Task: estimate the ML-r²SCAN result for Re₅PtB (space group Cmcm).
Answer: predicted band gap E_g 0.00 eV

Q: What does ML-r2SCAN+rVV10 give for ordered PbTe₀.₅S₀.₅ (space group R3̄m)?
A: The predicted band gap E_g is 0.81 eV.

Q: What does ML-r²SCAN give for Sc₃Ta₉V₃ZnFe₈ (space group Pmm2)?
A: The predicted band gap E_g is 0.00 eV.

Q: What does ML-r²SCAN give for Pd₂InF₇ (space group C222₁)?
A: The predicted band gap E_g is 1.47 eV.